Estimated by a model fitted to DFT

Q: What does estimated HSE06 give for the Ti_Hf-H_i pair in monoclinic HfO2 (remark: shallow levels aren't counted)?
A: The 0/-2 ionization level above the VBM is 4.39 eV.